Machine-learning estimates for possibly hypothetical materials (not calculations).

When Ba2Cu2GeTe2 (C2/c, monoclinic) is calculated with ML-HSE06, the predicted smallest direct gap is 0.99 eV.
We ran ML-r2SCAN+U+rVV10 on GaVSe2O8 (P2_1/c, monoclinic) and found that its predicted smallest direct gap is 2.97 eV.
When ScHf3N5 (I-4, tetragonal) is calculated with ML-r2SCAN+rVV10, the predicted smallest direct gap is 1.25 eV.
We ran ML-HSE06 on Aurivillius-phase PbBi2Ta2O9 (Cmc2_1, orthorhombic) and found that its predicted smallest direct gap is 3.98 eV.
When NiLiSnO5 (Cc, monoclinic) is calculated with ML-r2SCAN+U+rVV10, the predicted smallest direct gap is 0.79 eV.
When P2Zn3 (Pbca, orthorhombic) is calculated with ML-HSE06, the predicted smallest direct gap is 1.26 eV.
We ran ML-HSE06 on LaHfSbO6 (P1, triclinic) and found that its predicted smallest direct gap is 5.16 eV.
We ran ML-HSE06 on Ca2AsO2SBr (P2_1/m, monoclinic) and found that its predicted smallest direct gap is 4.37 eV.
When ThSn2O4 (P4_2/mbc, tetragonal) is calculated with ML-r2SCANh, the predicted smallest direct gap is 2.75 eV.
We ran ML-HSE06 on Ti2TlInSn2SeO12 (C2/c, monoclinic) and found that its predicted smallest direct gap is 3.19 eV.
We ran ML-r2SCAN+rVV10 on Ag3RuCl6 (C2/c, monoclinic) and found that its predicted smallest direct gap is 0.46 eV.
When Lu8MgIn4Te6O9 (P-4, tetragonal) is calculated with ML-r²SCAN, the predicted smallest direct gap is 1.09 eV.
We ran ML-r²SCAN on Li2CdSiTe4 (I-42m, tetragonal) and found that its predicted smallest direct gap is 1.71 eV.
When RbPbLaBr6 (P-31c) is calculated with ML-r2SCAN+rVV10, the predicted smallest direct gap is 4.20 eV.
We ran ML-HSE06 on C7H14ClNO6 (P-1) and found that its predicted smallest direct gap is 5.81 eV.
We ran ML-r2SCAN+rVV10 on RbPbSbCl6 (P312, trigonal) and found that its predicted smallest direct gap is 3.70 eV.
We ran ML-r2SCAN+rVV10 on AgPdCl3 (P-1, triclinic) and found that its predicted smallest direct gap is 1.33 eV.
We ran ML-HSE06 on Ba3ZrIr2O9 (C2/c) and found that its predicted smallest direct gap is 1.38 eV.
We ran ML-r²SCAN on Cs2MnFe2CoH12 (P6_322, hexagonal) and found that its predicted smallest direct gap is 0.93 eV.
When C12H11Cl2Si3Zn (P-1) is calculated with ML-r2SCAN+rVV10, the predicted smallest direct gap is 2.94 eV.
We ran ML-PBE0 on Ba5Hf8O21 (C2/c, monoclinic) and found that its predicted smallest direct gap is 6.15 eV.
When BaZn2CrN4 (Amm2, orthorhombic) is calculated with ML-r²SCAN, the predicted smallest direct gap is 1.19 eV.
When LaBiAl2O6 (Pmc21) is calculated with ML-HSE06, the predicted smallest direct gap is 4.73 eV.
When Fr2K3PH8 (P-1, triclinic) is calculated with ML-r²SCAN, the predicted smallest direct gap is 2.32 eV.